Surrogate-model predictions

Compound, Symmetry, Case, Method, Remark, Result
monoclinic hafnium oxide, P2_1/c, Nb_{Hf}–Cu_{i} center, ML-predicted hybrid DFT (HSE06), -, binding energy (positive if they attract) (Fermi level at the conduction band's bottom) 0.2 eV
Si2N2O, Cmc21, B on Si's site next to interstitial Cl, ML-estimated hybrid DFT (HSE06), -, binding energy (positive if they attract) (Fermi level at the conduction band's bottom) -0.46 eV
wurtzite AlN, P63mc, La on Al's site next to Zr on Al's site, ML-predicted hybrid DFT (HSE06), -, binding energy (positive if they attract) (between neutral defects) 0.29 eV
diamond cubic Si, Fd-3m, interstitial Ni next to interstitial O, ML-estimated hybrid DFT (HSE06), -, binding energy (positive if they attract) (Ni_i(0) + O_i(0) → Ni_i–O_i(0)) 0.36 eV
zinc-blende GaP, F-43m, interstitial Na next to interstitial O, ML-estimated hybrid DFT (HSE06), -, binding energy (positive if they attract) (between neutral defects) 0.3 eV
InGaZnO4 (IGZO), P2/m, "Y_{In}–N_{i} center, ordered alloy", ML-predicted hybrid DFT (HSE06), -, binding energy (positive if they attract) (Y_In(0) + N_i(-1) → Y_In–N_i(-1)) 0.42 eV
theta-alumina, -, As_{Al}–B_{Al} center, ML-hybrid DFT (HSE06), -, binding energy (positive if they attract) (As_Al(0) + B_Al(0) → As_Al–B_Al(0)) 0.36 eV
cuprite (cuprous oxide), -, Nb_{Cu}–v_{Cu} center, estimated hybrid DFT (HSE06), -, binding energy (positive if they attract) (between neutral defects) 2.23 eV
β-Si3N4, P63/m, Ga on Si's site next to Ge on Si's site, ML-predicted hybrid DFT (HSE06), shallow levels aren't counted, transition level below conduction band (-1/-3) 0.64 eV
zinc-blende gallium arsenide, F-43m, substitutional Re on the Ga site neighboring a vanadium interstitial defect, surrogate hybrid DFT (HSE06), -, binding energy (positive if they attract) (Re_Ga(+1) + vanadium_i(+2) → Re_Ga–vanadium_i(+3)) -0.12 eV
GeO2, P42/mnm, "Se migration by the vacancy mechanism, rutile, on O's site, paired with a vacancy of O, charge +2", ML-DFT (r2SCAN), -, migration barrier 2.71 eV
zinc-blende boron arsenide, -, "I diffusing interstitially, +3 charge state", ML-DFT (r2SCAN), -, migration barrier 2.48 eV
cubic aluminum arsenide, -, Sb_{Al}–v_{Al} center, ML-hybrid DFT (HSE06), -, binding energy (positive if they attract) (Sb_Al(0) + v_Al(-2) → Sb_Al–v_Al(-2)) 1.24 eV
HfZrO4, Pc, "Be on Zr's site next to Ga on Hf's site, an ordered alloy", ML-estimated hybrid DFT (HSE06), -, binding energy (positive if they attract) (Be_Zr(-2) + Ga_Hf(-3) → Be_Zr–Ga_Hf(-5)) -0.3 eV
wurtzite GaN, P63mc, Se on N's site next to Te on N's site, surrogate hybrid DFT (HSE06), -, binding energy (positive if they attract) (Fermi level at mid-gap) -0.36 eV
bixbyite yttrium oxide, -, "Sr–vacancy pair moving on the Y sublattice, -4 charge state", estimated DFT (r2SCAN), -, migration barrier 2.7 eV
monoclinic zirconia, -, Re_{Zr}–Ta_{Zr} center, ML-hybrid DFT (HSE06), shallow levels aren't counted, transition level above valence band (+3/+2) 2.61 eV
A-lanthanum oxide, -, In_{La}–Sc_{La} center, surrogate hybrid DFT (HSE06), shallow levels aren't counted, transition level above valence band (+1/0) 0.6 eV
wurtzite zinc oxide, P6_3mc, Mg_{Zn}–F_{i} center, ML-estimated hybrid DFT (HSE06), shallow levels aren't counted, transition level above valence band (+1/0) 0.2 eV
C, Fd-3m, Y on C's site next to interstitial K, surrogate hybrid DFT (HSE06), -, binding energy (positive if they attract) (Y_C(-1) + K_i(+1) → Y_C–K_i(0)) 2 eV
zircon-type hafnium silicate, -, C_{Si}–Sr_{Si} center, ML-estimated hybrid DFT (HSE06), shallow levels aren't counted, transition level above valence band (+2/+1) 0.59 eV
SiC, P63mc, "Re migration by the interstitial mechanism, 4H, charge +2", ML-predicted DFT (r2SCAN), -, migration barrier 2.71 eV
BN, F-43m, interstitial Cr next to interstitial N, ML-predicted hybrid DFT (HSE06), shallow levels aren't counted, transition level above valence band (+2/+1) 1.07 eV
zinc-blende indium phosphide, -, S_{P}–Cr_{i} center, ML-predicted hybrid DFT (HSE06), -, binding energy (positive if they attract) (between neutral defects) 0.13 eV